The numbers that follow are not calculations or measurements: all are machine-learned estimates of what the specified method would give. Some random noise has been added.

Surrogate r2SCAN puts the segregation energy (dopant energy at the best interface site minus that inside the semiconductor) for one Be atom in place of a host Ge atom in the interfacial region of Pt3Si/Ge(111) (remark: an idealized interface) at -0.9 eV.
For an interface between CrGe (FeSi type) and Si(111) containing one B atom in an interstitial position (remark: an idealized interface), we find the surrogate r2SCAN segregation energy (minimum dopant energy over interface sites minus its energy within the semiconductor) to be -3.6 eV.
[surrogate r2SCAN] The interfacial segregation energy for a single Ta interstitial at an interface site in the WN (WC type)/Si(110) stack (remark: an idealized interface) is -2.1 eV.
As for Bi substituting for Si at the interface that Si(001) forms with amorphous Sc0.9Al0.1O1.5 (remark: an idealized interface; a learned potential made the glass), the interfacial dopant segregation energy with surrogate r2SCAN comes out at -0.5 eV.
For the segregation energy (final minus initial energy as the dopant leaves the semiconductor interior for the best interface site) of an interstitial Li atom at the Si(111) face beneath a layer of Pb (remark: an idealized interface), surrogate r2SCAN yields -0.53 eV.
The surrogate r2SCAN bulk-to-interface transfer energy (dopant energy at the best interface site minus that in the semiconductor) for one N atom in an interstitial position at an interface site in the Mo3Si/Si(111) stack (remark: an idealized interface) is about -0.1 eV.
Here the interfacial segregation energy for an interstitial B atom where TiNi2Ga meets SiGe(001) (remark: an idealized interface) is given by surrogate r2SCAN as -3.2 eV.
When a substitutional Se atom at the junction of amorphous Hf0.9Si0.1O1.45N0.36 and SiGe(001) (remark: an idealized interface; a learned potential made the glass) is treated with surrogate r2SCAN, the segregation energy (energy change on moving the dopant from inside the semiconductor to its most stable interface site) is -1.4 eV.
System: substitutional Zn on the Si site at the plane of contact between Be and SiGe(001) (remark: an idealized interface); functional: surrogate r2SCAN; interface segregation energy (referenced to the dopant inside the semiconductor, negative if the best interface site attracts it): -0.6 eV.
